BaMn2Sb2 (space group I4/mmm, no. 139), Ba_i diffusion, ion charge: 2, path: the easiest by ML-HSE06 on a learned potential's paths => migration barrier 0.7 eV
Th2PbC (space group P63/mmc, no. 194), Pb vacancy diffusion, path: the easiest by ML-r²SCAN on a learned potential's paths => migration barrier 0.8 eV
AgAl3N2Se2 (space group P-4m2, no. 115), Ag vacancy diffusion, ion charge: 1, path: the easiest by ML-r²SCAN+rVV10 on a learned potential's paths => migration barrier 0.3 eV
ScZn2Pd5 (space group I4/mmm, no. 139), Pd vacancy diffusion, path: the easiest by ML-r²SCAN on a learned potential's paths => migration barrier 1.0 eV
Sr2CaWN4 (space group Fddd, no. 70), Ca_i diffusion, ion charge: 2, path: the easiest by ML-HSE06 on a learned potential's paths => migration barrier 0.7 eV
Cs2RaO2 (space group R-3m, no. 166), Cs vacancy diffusion, ion charge: 2, path: the easiest by ML-r²SCAN on a learned potential's paths => migration barrier 0.4 eV
CsGaCl3 (space group P-1), Cl migration by the vacancy mechanism, charge: -1, path: the easiest by ML-HSE06 on a learned potential's paths => migration barrier 0.3 eV
Ba2ZrSe4 (space group I4/mmm, no. 139), Ba vacancy diffusion, ion charge: 2, path: the easiest by ML-HSE06 on a learned potential's paths => migration barrier 0.8 eV
FrCsCa2P6O18 (space group P-1, no. 2), Cs_i diffusion, ion charge: 1, path: the easiest by ML-r²SCAN on a learned potential's paths => migration barrier 0.7 eV
NaSn2I5 (space group Cmcm, no. 63), I vacancy diffusion, ion charge: -1, path: the easiest by ML-r²SCAN on a learned potential's paths => migration barrier 0.4 eV
SrPbOSe2 (space group P212121, no. 19), Sr vacancy diffusion, ion charge: 2, path: the easiest by ML-r²SCAN on a learned potential's paths => migration barrier 1.0 eV
Ga (space group P63/mmc, no. 194), Ga_i diffusion, path: the easiest by ML-r²SCAN on a learned potential's paths => migration barrier 0.0 eV
Zr5Se6 (space group P-3m1), Se migration by the vacancy mechanism, path: the easiest by ML-r²SCAN+rVV10 on a learned potential's paths => migration barrier 1.9 eV
Ba3Zn3Ge2O10 (space group Fddd, no. 70), Ba vacancy diffusion, ion charge: 2, path: the easiest by ML-HSE06 on a learned potential's paths => migration barrier 1.4 eV
willemite (Zn2SiO4), Zn vacancy diffusion, ion charge: 2, path: the easiest by ML-HSE06 on a learned potential's paths => migration barrier 0.7 eV
Ag3Pd (space group Pm-3m), Ag migration by the vacancy mechanism, path: the easiest by ML-r²SCAN on a learned potential's paths => migration barrier 0.6 eV
Mg5O(OH)8 (space group P-3m1, no. 164), O vacancy diffusion, ion charge: -2, path: the easiest by ML-r²SCAN on a learned potential's paths => migration barrier 1.1 eV
MgZn4Se5 (space group R3m, no. 160), Zn vacancy diffusion, ion charge: 2, path: the easiest by ML-HSE06 on a learned potential's paths => migration barrier 1.1 eV
Hf3ThSi2 (space group P42/n, no. 86), Si vacancy diffusion, path: the easiest by ML-r²SCAN on a learned potential's paths => migration barrier 2.2 eV
Ni3BiAl2 (space group P4/mmm, no. 123), Ni_i diffusion, path: the easiest by ML-r²SCAN on a learned potential's paths => migration barrier 0.4 eV
Bi8TeSe7O4 (space group P21, no. 4), Bi vacancy diffusion, ion charge: 3, path: the easiest by ML-r²SCAN+rVV10 on a learned potential's paths => migration barrier 1.1 eV
Co3BiAl2 (space group P4/mmm, no. 123), Co_i diffusion, path: the easiest by ML-r²SCAN on a learned potential's paths => migration barrier 0.6 eV
Mg2Ta2O7 (space group Fd-3m, no. 227), Mg vacancy diffusion, ion charge: 2, path: the easiest by ML-HSE06 on a learned potential's paths => migration barrier 1.6 eV
stannite-type Cu2MgSnS4, Mg_i diffusion, ion charge: 2, path: the easiest by ML-r²SCAN on a learned potential's paths => migration barrier 0.7 eV
SiO2 (space group P1, no. 1), O vacancy diffusion, ion charge: -2, path: the easiest by ML-r²SCAN on a learned potential's paths => migration barrier 1.0 eV
GdFeO3-type TbTiO3, Tb vacancy diffusion, ion charge: 3, path: the easiest by ML-HSE06 on a learned potential's paths => migration barrier 2.8 eV
CaNi5 (space group Cmcm, no. 63), Ni vacancy diffusion, path: the easiest by ML-r²SCAN on a learned potential's paths => migration barrier 1.1 eV
ScN (space group F-43m, no. 216), N vacancy diffusion, ion charge: -3, path: the easiest by ML-r²SCAN on a learned potential's paths => migration barrier 2.2 eV
Zn2MgWO6 (space group P21/c), Mg migration by the interstitial mechanism, charge: 2, path: the easiest by ML-r²SCAN on a learned potential's paths => migration barrier 1.0 eV
KOs(PO4)2 (space group R-3), K migration by the vacancy mechanism, charge: 1, path: the easiest by ML-r²SCAN on a learned potential's paths => migration barrier 1.2 eV
Ba6ZrO8 (space group Fm-3m, no. 225), Ba vacancy diffusion, ion charge: 2, path: the easiest by ML-HSE06 on a learned potential's paths => migration barrier 1.0 eV
CaN3 (space group P63/mmc), N migration by the vacancy mechanism, path: the easiest by ML-r²SCAN on a learned potential's paths => migration barrier 0.9 eV